Estimates for ideal, clean interfaces

## monoclinic HfO₂(10-1) on a cubic KZnF₃(110) substrate
estimated r2SCAN+rVV10 results
work of separation per unit area: 1.67 J/m2